Estimated by a model fitted to DFT

{"compound": "TiB2(10-12) on TiRu(100)", "method": "ML-estimated r²SCAN+rVV10", "interface separation energy [J m⁻²]": 5.4}
{"compound": "In(110) on Sb2S3(101)", "method": "ML-estimated r²SCAN+rVV10", "remark": "this method failed a lab check: work of separation", "interface separation energy [J m⁻²]": 0.5}
{"compound": "TaNi2(110) on TmTl(111)", "method": "ML-estimated r²SCAN+rVV10", "interface separation energy [J m⁻²]": 3}
{"compound": "Ho(0001) on cubic ZrO2(111)", "method": "ML-estimated r²SCAN+rVV10", "remark": "this method failed a lab check: work of separation", "interface separation energy [J m⁻²]": 2.3}
{"compound": "Ta(100) on Ag(111)", "method": "ML-estimated r²SCAN+rVV10", "interface separation energy [J m⁻²]": 2.9}
{"compound": "Y2C(0001) on PtF4(010)", "method": "ML-estimated r²SCAN+rVV10", "remark": "this method failed a lab check: work of separation", "interface separation energy [J m⁻²]": 7.6}
{"compound": "Pb(111)/Ti5Si3(10−10) interface", "method": "ML-estimated r²SCAN+rVV10", "remark": "this method has passed no lab check, and failed one on pairs that react", "work of interfacial separation per unit area [J m⁻²]": 1.6}
{"compound": "Bi2O2Te(103) on GaSb(110)", "method": "ML-estimated r²SCAN+rVV10", "interface separation energy [J m⁻²]": 0.7}
{"compound": "Fd-3m ScNi2(111) on Fm-3m ThN(111)", "method": "ML-estimated r²SCAN+rVV10", "interface separation energy [J m⁻²]": 3.8}
{"compound": "Ga(111) on AlSb(110)", "method": "ML-estimated r²SCAN+rVV10", "remark": "this method failed a lab check: work of separation", "interface separation energy [J m⁻²]": 1.1}
{"compound": "TiIr3(100) on PbSb2O6(10-12)", "method": "ML-estimated r²SCAN+rVV10", "remark": "this method failed a lab check: work of separation", "interface separation energy [J m⁻²]": 3}
{"compound": "Sb2Te(0001) on YB6(111)", "method": "ML-estimated r²SCAN+rVV10", "interface separation energy [J m⁻²]": 0.5}
{"compound": "Pm-3m LaPb3(110) on P63/mmc Ru(0001)", "method": "ML-estimated r²SCAN+rVV10", "interface separation energy [J m⁻²]": 2.6}
{"compound": "P-62m TaN(10-11) on R-3m RbNdO2(10-14)", "method": "ML-estimated r²SCAN+rVV10", "remark": "this method failed a lab check: work of separation", "interface separation energy [J m⁻²]": 1.1}
{"compound": "BeTe(100) on RuP2(101)", "method": "ML-estimated r²SCAN+rVV10", "interface separation energy [J m⁻²]": 1.7}
{"compound": "MgTi2O5(110) on YTaO4(001)", "method": "ML-estimated r²SCAN+rVV10", "interface separation energy [J m⁻²]": 1.3}
{"compound": "CuGaSe2(101) on cubic CsPbBr3(110)", "method": "ML-estimated r²SCAN+rVV10", "interface separation energy [J m⁻²]": 0.3}
{"compound": "Mg2NF(100) on BaBr2(001)", "method": "ML-estimated r²SCAN+rVV10", "interface separation energy [J m⁻²]": 0.5}
{"compound": "Al(001)/B-terminated NbB2(0001) interface", "method": "ML-estimated r²SCAN+rVV10", "remark": "this method has passed no lab check, and failed one on pairs that react", "work of interfacial separation per unit area [J m⁻²]": 2.8}
{"compound": "Nb(110) on SmRh(110)", "method": "ML-estimated r²SCAN+rVV10", "interface separation energy [J m⁻²]": 3.4}
{"compound": "Ni3Sn4(100) on TiB2(10-11)", "method": "ML-estimated r²SCAN+rVV10", "interface separation energy [J m⁻²]": 3.2}
{"compound": "Cu2SnTe3(101) on CaCrO4(100)", "method": "ML-estimated r²SCAN+rVV10", "remark": "this method failed a lab check: work of separation", "interface separation energy [J m⁻²]": 0.5}
{"compound": "Co2AlSi2(0001) on SrPd5(0001)", "method": "ML-estimated r²SCAN+rVV10", "interface separation energy [J m⁻²]": 4.2}
{"compound": "ScAl3(100) on HfTe3(001)", "method": "ML-estimated r²SCAN+rVV10", "interface separation energy [J m⁻²]": 1.1}
{"compound": "Mo2B(101) on ScGe(111)", "method": "ML-estimated r²SCAN+rVV10", "interface separation energy [J m⁻²]": 3.2}
{"compound": "Sb(0001)/4H-structured SiC(10−10) interface", "method": "ML-estimated r²SCAN+rVV10", "remark": "this method failed its lab check", "work of interfacial separation per unit area [J m⁻²]": 1.3}
{"compound": "PtTe2(0001) on Th3N4(0001)", "method": "ML-estimated r²SCAN+rVV10", "remark": "this method failed a lab check: work of separation", "interface separation energy [J m⁻²]": 0.7}
{"compound": "Fm-3m Cu(111) on P-3m1 La2O2Se(01-11)", "method": "ML-estimated r²SCAN+rVV10", "remark": "this method failed a lab check: work of separation", "interface separation energy [J m⁻²]": 1}
{"compound": "Zr(0001)/NiSi(011) interface", "method": "ML-estimated r²SCAN+rVV10", "remark": "this method has passed no lab check, and failed one on pairs that react", "work of interfacial separation per unit area [J m⁻²]": 4.2}
{"compound": "Fm-3m Cu(110) on F-43m CdTe(110)", "method": "ML-estimated r²SCAN+rVV10", "remark": "this method failed a lab check: work of separation", "interface separation energy [J m⁻²]": 1.2}
{"compound": "BaZrN2(001) on KAuO2(010)", "method": "ML-estimated r²SCAN+rVV10", "interface separation energy [J m⁻²]": 0.4}
{"compound": "YNi2(110) on Lu2WO6(001)", "method": "ML-estimated r²SCAN+rVV10", "remark": "this method failed a lab check: work of separation", "interface separation energy [J m⁻²]": 2.7}